These calculated values have been blurred a little, so none is exact

crystal, system, theory, remark, E_bind for (As_N–Be_Ga)′ from As_N^{×} + Be_Ga′ (isolated defects minus complex) [eV]
GaN, arsenic–beryllium complex (As_N–Be_Ga), approximate HSE06 hybrid DFT, As_N–Be_Ga can rearrange into a lower defect, 0.98